Crystal & Method & Remark & Ec − EF at the interface [eV] \\
\hline
NdHg (100) (Pm-3m)/Ag2BaSnSe4 (010) (I222) contact & ML-r2SCAN+rVV10 with HSE06 band edges & this method failed a lab check; 4f levels left out & 0.4 \\
I4/mmm WSi2(110) on Amm2 BaTiO3(010) & ML-r2SCAN+rVV10 with HSE06 band edges & this method failed a lab check & 0.2 \\
TiB2 (0001) (P6/mmm)/NdAlO3 (0001) (R-3c) contact, fit 4 & ML-r2SCAN+rVV10 with HSE06 band edges & this method failed a lab check; 4f levels left out & 1.5 \\
Fm-3m Pt(110) on P-4m2 InGaSb2(100) [zincblende (110)] & ML-r2SCAN+rVV10 with HSE06 band edges & this method failed a lab check & 0.0 \\
NbGe2 (0001) (P6_222)/AlN (11-20) (P6_3mc) contact, fit 2 & ML-r2SCAN+rVV10 with HSE06 band edges & this method failed a lab check & 2.7 \\
P63/mmc Dy(10-11) on I-4 Cu2ZnSnSe4(001) & ML-r2SCAN+rVV10 with HSE06 band edges & this method failed a lab check; 4f levels left out & 0.0 \\
CuAl2 (110) (I4/mcm)/MgGeO3 (110) (C2/c) contact, fit 2 & ML-r2SCAN+rVV10 with HSE06 band edges & this method failed a lab check & 0.2 \\
ZrAl3 (001) (I4/mmm)/Sb2S3 (100) (Pnma) contact & ML-r2SCAN+rVV10 with HSE06 band edges & this method failed a lab check & 0.7 \\
AuSn (10-10) (P6_3/mmc)/CaF2 (111) (Fm-3m) contact & ML-r2SCAN+rVV10 with HSE06 band edges & this method failed a lab check & 3.7 \\
TaN (100) (Fm-3m)/Ge3N4 (10-10) (P31c) contact & ML-r2SCAN+rVV10 with HSE06 band edges & this method failed a lab check & 1.6 \\
Ti (0001) (P6_3/mmc)/CuScO2 (11-22) (P6_3/mmc) contact & ML-r2SCAN+rVV10 with HSE06 band edges & this method failed a lab check & 1.4 \\
P4/mmm MnPt(001) on P41212 SiO2(100) & ML-r2SCAN+rVV10 with HSE06 band edges & this method failed a lab check & 3.3 \\
Al (111) (Fm-3m)/PbTi3O7 (100) (P2_1/m) contact & ML-r2SCAN+rVV10 with HSE06 band edges & this method failed a lab check & 0.7 \\
La (0001) (P6_3/mmc)/CaGeN2 (100) (I-42d) contact, fit 2 & ML-r2SCAN+rVV10 with HSE06 band edges & this method failed a lab check & 1.7 \\
Ir (111) (Fm-3m)/GaSb (100) (F-43m) contact & ML-r2SCAN+rVV10 with HSE06 band edges & this method failed a lab check & 0.6 \\
Mo (111) (Im-3m)/BaSi2O5 (100) (Pnma) contact & ML-r2SCAN+rVV10 with HSE06 band edges & this method failed a lab check & 1.4 \\